Provenance: each value below was estimated by a machine-learned model emulating the named method, and none was calculated or measured. Some random noise has been added.

With the ML-r2SCAN functional, the interface segregation energy (lowest-energy interface site minus semiconductor bulk site) for the Cl_i defect at the interface between Au (fcc) and Ge(110) (remark: an idealized interface) works out to -2.6 eV.
For a system consisting of the Zr_i defect where NiGe meets Ge(100) (remark: an idealized interface), the ML-r2SCAN segregation energy (energy change on moving the dopant from inside the semiconductor to its most stable interface site) is -2.6 eV.
With exchange and correlation described by ML-r2SCAN, the interface segregation energy (referenced to the dopant inside the semiconductor, negative if the best interface site attracts it) for a single Mg atom replacing Ge at the junction of PtAl2 and Ge(100) (remark: an idealized interface) is -2.09 eV.
The segregation energy per atom (most stable interface position minus a position inside the semiconductor) for interstitial Cr at the interface of Si(110) with an overlayer of YZn3 (remark: an idealized interface), according to ML-r2SCAN, is -1.2 eV.
With the ML-r2SCAN functional, the interfacial segregation energy for interstitial N where amorphous Al2Mg2O5 meets Si(100) (remark: an idealized interface; a learned potential made the glass) works out to about -1.2 eV.
The ML-r2SCAN data give the minimum segregation energy (interface minus semiconductor interior, at the most favourable site) for substitutional P at the interface that Si(100) forms with amorphous Y0.8Sr0.2O1.4 (remark: an idealized interface; a learned potential made the glass) as -0.4 eV.
Within ML-r2SCAN, the energy of segregation (dopant at the optimal interface site minus dopant in the semiconductor) for Mo at an interstitial site at the buried interface of amorphous Sc2O3-covered Si3Ge(001) (remark: an idealized interface; a learned potential made the glass) comes to 0.1 eV.
What does ML-r2SCAN give for the best-site segregation energy (interface minus semiconductor interior) of the PdGa5 (relaxed from COD 1522867)/Si(110) interface with an interstitial Ru atom (remark: an idealized interface)? -1.84 eV.
ML-r2SCAN bulk-to-interface segregation energy for an interstitial Zr atom placed at the IrO2-on-Si(100) interface (remark: an idealized interface): -2.2 eV.
Next is the Pd interstitial at the interface of Si(100) with an overlayer of amorphous Hf0.5Zr0.5O1.45N0.36 (remark: an idealized interface; a learned potential made the glass), where ML-r2SCAN puts the segregation energy (negative when the best interface site is more stable than a site inside the semiconductor) at -0.3 eV.
For reference, the ML-r2SCAN best-site segregation energy (interface minus semiconductor interior) for a single S interstitial at an interface site in the PtTe2/Si(110) stack (remark: an idealized interface) is -2.15 eV.
The ML-r2SCAN number for the solute segregation energy (energy with the dopant at its preferred interface site less that with it in the semiconductor) of the Hf3Rh5/Ge(100) interface with an interstitial Fe atom (remark: an idealized interface) is about -2.6 eV.
Within the ML-r2SCAN approximation, the segregation energy (dopant energy at the best interface site minus that inside the semiconductor) for substitutional Be on the Si site at the SiGe(100) face beneath a layer of Er (remark: an idealized interface) takes the value about -1.1 eV.
In the case of one P atom in place of a host Si atom at the interface that Si(111) forms with YGe (remark: an idealized interface), the interfacial segregation energy from ML-r2SCAN is -0.9 eV.
Checked the ML-r2SCAN interfacial dopant segregation energy for an extra Hf atom between lattice sites at the buried interface of ScGe-covered Si(110) (remark: an idealized interface) and got -2.6 eV.
For the Te_Ge substitutional defect at the interface that Ge(111) forms with TiGe2 (remark: an idealized interface), ML-r2SCAN gives the dopant segregation energy as -2.40 eV.
For Sn on a host lattice site sitting between the Cr3Si film and the Si(100) surface (remark: an idealized interface), the interface segregation energy (lowest-energy interface site minus semiconductor bulk site) expected from ML-r2SCAN is 0.0 eV.
Property: best-site segregation energy; system: an interface between Sc5Sn3 (relaxed from COD 8104090) and Si(100) containing substitutional S (remark: an idealized interface); ML-r2SCAN value: -3.4 eV.
